Surrogate-model predictions for real and hypothetical materials:

We ran ML-HSE06 on AlRuO4 (space group P-1) and found that its electronic contribution to the dielectric constant is 7.39.
We ran ML-HSE06 on antisite bismuth on the sodium sublattice in sodium bismuth disulfide (NaBiS2) (space group R-3m) (remark: further charges may be stable) and found that its (+/0) charge transition level above the VBM is 2.05 eV.
When orthorhombic ScGe(010)/trigonal SrMg2As2(0001), fit 4 is calculated with ML-r2SCAN+rVV10 (remark: this method failed a lab check), the ideal work of separation is 1.11 J/m^2.
We ran ML-r2SCAN on a learned potential's paths on Au migration by the interstitial mechanism in Au3TaTeSe3 (space group R3m) (charge: 1, path: the easiest) and found that its migration energy is 0.24 eV.
We ran ML-r2SCAN on BaPtO3 (space group Pm) and found that its CBM effective mass is 2.20 m_e.
We ran ML-r2SCAN+rVV10 on the GeBr2 bilayer (remark: this method failed a lab check) and found that its W_sep is 0.206 J/m^2.
We ran ML-r2SCAN+rVV10 with HSE06 band edges on a cubic Sc3InN(100)/hexagonal WSe2(0001) stack (remark: this method failed a lab check) and found that its n-type Schottky barrier is 0.47 eV.
When SrFe2(AsO4)2(OH)2 (space group P-1) is calculated with ML-HSE06, the estimated bandgap is 3.84 eV.